Mn3CaBa2F12 [No. 141]; ML-PBEsol+U; electronic contribution to the dielectric constant: 2.4
K2GeP2 [Ibam]; ML-hybrid DFT (HSE06); electronic contribution to the dielectric constant: 5.2
CoScZrO5 [Pbca]; ML-hybrid DFT (HSE06); electronic contribution to the dielectric constant: 5.0
Sr4P6N12Se [No. 217]; ML-DFT (r2SCAN); electronic contribution to the dielectric constant: 3.9